| Formula | Symmetry | Case | Theory | Result |
|---|---|---|---|---|
| C12H12I4CuBr2 | P-1, no. 2 | - | ML-r2SCAN+rVV10 shifted to the HSE06 gap | predicted onset above band gap 0.095 eV |
| Os8Mn3Si5 | Pm-3m, no. 221 | - | ML-DFT-r2SCAN | daylight through a 10 nm film 24.3 % |
| Pd9Ni9VAlZr4 | I41/a, no. 88 | - | ML-DFT-r2SCAN | permittivity at 633 nm (ε1) -0.9 |
| Al2Pt2Sc | P3m1, no. 156 | - | ML-DFT-r2SCAN | reflectance (dip in reflectance) 39.5 % |
| SnNiBi | Pnma, no. 62 | - | ML-DFT-r2SCAN | largest spin moment within a sphere 0.32 μB |
| Cr3GaMn2S8 | R-3m, no. 166 | for T = 300 K | ML-DFT-r2SCAN | heat capacity weighted anharmonic linewidth percent of frequency 0.86 |
| GdMo16O44 | P1 | - | ML-DFT-HSE06 | refractive index 2.24 |
| Bi2OsZrHf | I4mm, no. 107 | - | ML-DFT-r2SCAN | cohesive energy 5.15 eV/atom |
| Sn5Au3Sr2 | R3m, no. 160 | - | ML-DFT-r2SCAN | interband ε2 (3 eV) 13.9 |
| Ni2AgKF6 | P4/mmm, no. 123 | - | ML-r2SCAN+U | vibrational free energy (100 K) 39.2 meV/atom |
| AlRuFeNb | F-43m, no. 216 | - | ML-DFT-r2SCAN | predicted gap slope with log volume 0.40 eV |
| RuNi4Co2Al2 | Cmmm, no. 65 | - | ML-DFT-r2SCAN | elastic constant (C33) 285 GPa |